* ZnO2 (Pnnm), (001) surface: ML-r2SCAN meta-GGA predicted surface gap 2.2 eV
* MnSiO3 (C2/c), (001) surface: ML-r2SCAN+U predicted surface gap 2.7 eV